hexagonal WS2(0001)/hexagonal BeO(0001)A interface by ML-r2SCAN+rVV10 with HSE06 band edges -> barrier height for holes going from WS2 to BeO 2.06 eV
amorphous Hf41Mg40La19 oxynitride with 19% N by ML-r2SCAN (remark: a learned potential made the glass) -> zero-frequency dielectric constant 18.8
amorphous Ti92Fe8 oxynitride with 23% N by ML-r2SCAN (remark: a learned potential made the glass) -> zero-frequency dielectric constant 33.5
Nb on diamond(100) by ML-r2SCAN with HSE06 band edges (remark: this method failed a lab check) -> electron barrier height 3.95 eV